Machine-learning estimates, not calculations

{"formula": "bixbyite Sc2O3", "case": "C–Ta defect pair (C_{O}–Ta_{Sc})", "xc": "surrogate HSE06 hybrid DFT", "pairing energy (Fermi energy at mid-gap, positive if bound) [eV]": 1.18}
{"formula": "h-BN", "case": "P–W defect pair (P_{N}–W_{B})", "xc": "surrogate HSE06 hybrid DFT", "pairing energy (P_{N}^× + W_{B}^• -> (P_{N}-W_{B})^•, positive if bound) [eV]": 1.68}
{"formula": "4H-SiC", "sg": "P6_3mc", "case": "migration of the Y interstitial, +3 charge state", "xc": "surrogate r2SCAN meta-GGA", "migration barrier [eV]": 2.16}
{"formula": "garnet Y3Al5O12", "sg": "Ia-3d", "case": "diffusion of O-site Se via O vacancies, +2 charge state", "xc": "ML-predicted r2SCAN meta-GGA", "migration barrier [eV]": 2.08}
{"formula": "GaP", "case": "migration of the O interstitial, -2 charge state", "xc": "surrogate HSE06 hybrid DFT", "migration barrier [eV]": 1.81}
{"formula": "rutile GeO2", "case": "Hf–Zr defect pair (Hf_{Ge}–Zr_{Ge})", "xc": "surrogate HSE06 hybrid DFT", "pairing energy (neutral pair from neutral constituents, positive if bound) [eV]": 0.1}
{"formula": "GaN", "case": "F–vacancy defect pair (F_{N}–V_{N})", "xc": "ML-estimated HSE06 hybrid DFT", "pairing energy (Fermi energy at the conduction band edge, positive if bound) [eV]": 0.88}
{"formula": "monoclinic ZrO2", "sg": "P2_1/c", "case": "Y–Mn defect pair (Y_{Zr}–Mn_{i})", "xc": "estimated HSE06 hybrid DFT", "remark": "shallow levels aren't counted", "donor level (0/+) above E_v [eV]": 2.94}
{"formula": "HfZrO4", "sg": "Pc", "case": "Cu on Zr's site next to Ga on Hf's site, an ordered alloy", "xc": "estimated HSE06 hybrid DFT", "pairing energy (Cu_{Zr}^• + Ga_{Hf}^× -> (Cu_{Zr}-Ga_{Hf})^•, positive if bound) [eV]": 0.91}
{"formula": "tungstenite (WS2)", "sg": "P6_3/mmc", "case": "Al–B defect pair (Al_{W}–B_{W})", "xc": "ML-predicted HSE06 hybrid DFT", "pairing energy (neutral pair from neutral constituents, positive if bound) [eV]": 0.6}
{"formula": "WC-type TaN", "sg": "P-6m2", "case": "diffusion of Ta-site C via Ta vacancies", "xc": "ML-r2SCAN meta-GGA", "migration barrier [eV]": 3.81}
{"formula": "α-Al2O3", "case": "Ca on the Al site next to an interstitial vanadium atom", "xc": "ML-predicted HSE06 hybrid DFT", "remark": "shallow levels aren't counted", "double donor level (+/2+) above E_v [eV]": 2.79}